Ta4Nb3Pd [P4/mmm]
functional: ML-r²SCAN
elastic constant C$_{44}$: 55.3 GPa

KTlGe$_{3}$Te$_{6}$S$_{6}$ [No. 13]
functional: ML-r²SCAN
elastic constant C$_{44}$: 8.3 GPa

NH$_{4}$ScBP$_{2}$O$_{8}$(OH) [No. 14]
functional: ML-r2SCAN+U
elastic constant C$_{44}$: 35.1 GPa

Y$_{3}$BiSn$_{2}$ [No. 149]
functional: ML-r2SCAN+rVV10
elastic constant C$_{44}$: 44.3 GPa

Ba$_{2}$Au$_{2}$ThSe$_{5}$ [No. 12]
functional: ML-r2SCAN+rVV10
elastic constant C$_{44}$: 21.9 GPa

SrV$_{4}$O$_{8}$ [No. 12]
functional: ML-r2SCAN+U
elastic constant C$_{44}$: 29.0 GPa

Fe(SO3)F [P21/c]
functional: ML-r2SCAN+U
elastic constant C$_{44}$: 35.1 GPa

PaS [No. 225]
functional: ML-r²SCAN
elastic constant C$_{44}$: 35.9 GPa

WRhIrPt [No. 47]
functional: ML-r²SCAN
elastic constant C$_{44}$: 191.3 GPa

Co$_{2}$Ni$_{3}$Mo$_{2}$Ir$_{9}$ [No. 189]
functional: ML-r²SCAN
elastic constant C$_{44}$: 137.4 GPa

NaNiCrF6 [P321]
functional: ML-r2SCAN+U
elastic constant C$_{44}$: 29.8 GPa

Ta$_{7}$SiTe$_{12}$Mo$_{8}$ [No. 123]
functional: ML-r²SCAN
elastic constant C$_{44}$: 17.1 GPa

MgMo$_{2}$Sn [No. 225]
functional: ML-r²SCAN
elastic constant C$_{44}$: 95.4 GPa

LaPd$_{10}$Cu$_{2}$ [No. 69]
functional: ML-r²SCAN
elastic constant C$_{44}$: 48.3 GPa

Ca$_{2}$SbSe [No. 194]
functional: ML-r2SCAN+rVV10
elastic constant C$_{44}$: 28.2 GPa

C2H8Li2N8O8 [C2/c]
functional: ML-r2SCAN+rVV10
elastic constant C$_{44}$: 14.3 GPa

ordered ZrIn$_{0.8}$Al$_{0.2}$ [No. 123]
functional: ML-r²SCAN
elastic constant C$_{44}$: 82.4 GPa

Ba$_{2}$Y$_{4}$As$_{3}$S$_{2}$ [No. 156]
functional: ML-r²SCAN
elastic constant C$_{44}$: 48.4 GPa

FePtGe [No. 62]
functional: ML-r²SCAN
elastic constant C$_{44}$: 43.7 GPa

Ba$_{5}$Na$_{7}$Ca$_{7}$Ga$_{6}$ [No. 221]
functional: ML-r²SCAN
elastic constant C$_{44}$: 13.1 GPa

HfAu2Ga [P4/mmm]
functional: ML-r²SCAN
elastic constant C$_{44}$: 42.3 GPa

Sr$_{2}$Ru$_{2}$InSb [No. 122]
functional: ML-r²SCAN
elastic constant C$_{44}$: 30.3 GPa

Ba2Ca2Ge4IrRu [I-4m2]
functional: ML-r²SCAN
elastic constant C$_{44}$: 27.1 GPa

VPtAg [No. 11]
functional: ML-r²SCAN
elastic constant C$_{44}$: 57.5 GPa

LaTiV$_{4}$O$_{12}$ [No. 74]
functional: ML-r2SCAN+U
elastic constant C$_{44}$: 55.7 GPa

PtAu [No. 198]
functional: ML-r²SCAN
elastic constant C$_{44}$: 37.7 GPa

Ba$_{3}$As$_{4}$ [No. 43]
functional: ML-r2SCAN+rVV10
elastic constant C$_{44}$: 18.3 GPa

Ga$_{2}$S$_{2}$Se [No. 9]
functional: ML-r2SCAN+rVV10 and r2SCAN
elastic constant C$_{44}$: 25.0 GPa

Lu$_{4}$Al$_{3}$In$_{2}$O$_{12}$ [No. 189]
functional: ML-r²SCAN
elastic constant C$_{44}$: 67.5 GPa

CoRb$_{2}$La$_{2}$ [No. 72]
functional: ML-r²SCAN
elastic constant C$_{44}$: 3.9 GPa

CaPt2ZnAl [I-4m2]
functional: ML-r²SCAN
elastic constant C$_{44}$: 28.8 GPa

ordered CaMg$_{0.5}$Zn$_{1.5}$ [No. 194]
functional: ML-r²SCAN
elastic constant C$_{44}$: 26.9 GPa